Predictions of a model fitted to DFT for real and hypothetical materials.

| Crystal | Space group | Case | Theory | Remark | Result |
|---|---|---|---|---|---|
| Ba$_{3}$(AsO$_{4}$)$_{2}$ | R$\bar{3}$m | C-on-As substitution ($\mathrm{C_{As}}$) | ML-r2SCAN with HSE06 band edges | further charges may be stable | transition level above valence band (0/-1) 2.06 eV |
| amorphous La37Hf38Zr25 oxide | - | - | ML-r2SCAN with HSE06's shift | a learned potential made the glass; this method failed a lab check | estimated Tauc gap 5.32 eV |
| Ce$_{2}$PuS$_{6}$ | Immm | - | ML-HSE06 | - | estimated band gap 1.08 eV |
| FeIn$_{2}$GaAlO$_{6}$N | P6$_{3}$mc | - | ML-r2SCAN+U | - | bulk modulus 193 GPa |
| SnRuIrO$_{6}$ | P4$_{2}$nm | migration of the Sn interstitial, ion charge: 2, path: the easiest | ML-r2SCAN on a learned potential's paths | - | migration barrier 1.03 eV |
| Ca$_{3}$Ag$_{3}$Au | R$\bar{3}$ | - | ML-r²SCAN | - | resistivity at 300 K 19.3 μΩ cm |
| ZnRh$_{2}$O$_{4}$ | Fd$\bar{3}$m | - | ML-r2SCAN+U | without LO-TO splitting | top optical phonon 633 cm⁻¹ |
| non-crystalline Al$_{0.55}$Si$_{0.27}$Hf$_{0.18}$O$_{0.69}$N$_{0.69}$ | - | - | ML-r²SCAN | a learned potential made the glass | static dielectric constant 11.3 |
| Sr2Ca5Si2Ge2N10 | C2/m | (11-1) surface | ML-r²SCAN | - | ionization potential 3.20 eV |
| CoAl(110)/La$_{2}$O$_{3}$(0001) | - | - | ML-r2SCAN+rVV10 with HSE06 band edges | - | electron barrier 2.11 eV |
| β-Ga$_{1.5}$In$_{0.5}$O$_{3}$/β-Ga$_{1.5}$Al$_{0.5}$O$_{3}$ heterojunction on a ($\bar{2}$01) β-Ga$_{2}$O$_{3}$ substrate | - | - | an ML model of a dielectric-dependent hybrid + spin-orbit coupling | this method failed a lab check | electron barrier from the first layer into the second 0.51 eV |
| AgGaP2Te6 | R-3 | - | ML-HSE06, on the structure from r2SCAN+rVV10 | - | electronic permittivity in HSE06 12.6 |